# Learned estimates of DFT results for real and hypothetical materials (not first-principles results)

an ML model of a dielectric-dependent hybrid + SOC gives the BaZr0.75Hf0.25O3/AgNbO3 interface (substrate: SrZrO3(001)) (remark: this method failed a lab check) an electron barrier from the first layer into the second of -2.1 eV. an ML model of the bands' velocities (r²SCAN, with PBEsol's spin-orbit correction) predicts that TmTiGa4 (Amm2) has a plasma energy in r2SCAN of 3.4 eV.